{"compound": "Y5Au2N2", "space_group": "C2/m", "method": "ML-r2SCAN+rVV10", "stiffness matrix element C44 [GPa]": 40.8}